crystal; space group; functional; remark; result
ordered Sr0.5Ca0.5Br2; P2/m; ML-r²SCAN+rVV10; -; modulus of rigidity (G) 8.1 GPa
Ti2Pd3/diamond(110) metal-semiconductor junction; -; ML-r2SCAN; -; areal energy density of the interface 3.27 J/m2
YGdS3 (102) surface; P21/m; ML-r2SCAN; -; surface energy 0.63 J/m2
Ni2Cu6Al15Sr3Ba3; P4/mmm; ML-r2SCAN; -; E_f -0.31 eV/atom
Im-3m Fe(111) on P63/mmc LiNbO2(0001); -; ML-r²SCAN+rVV10 with HSE06 band edges; this method failed a lab check; Schottky barrier height for electrons 1.40 eV
4H-SiC with a Zr0.8Dy0.2O1.9 overlayer; -; ML-r²SCAN with hybrid band edges; "a learned potential made the glass; this method failed a lab check; 4f levels left out"; CBO (insulator relative to the semiconductor) 0.29 eV
SiO2/HfO2 (amorphous, oxide dipole layer with Ge/Zr = 75/25); -; ML-r2SCAN; "a learned potential made the glass; this method failed a lab check; the HfO2 is largely crystalline"; Vth shift -0.076 V
Ga4Ru2NiY; R-3m; ML-r2SCAN; -; predicted electronic band gap 0.00 eV
IrRuSb6; C2/m; ML-r²SCAN+rVV10; -; predicted electronic band gap 0.00 eV
EuLi7SbHO7; R3m; ML-r2SCAN; -; E_f -2.07 eV/atom
SiO2/HfO2 (amorphous, oxide dipole layer with Mg/Te = 50/50); -; ML-r2SCAN; "a learned potential made the glass; this method failed a lab check; the HfO2 is largely crystalline"; Vth shift -0.524 V
a-LaAlHfOxNy (La:Al:Hf = 44:36:20, O:N = 36:64); -; ML-r²SCAN+rVV10; a learned potential made the glass; Young's modulus E 106 GPa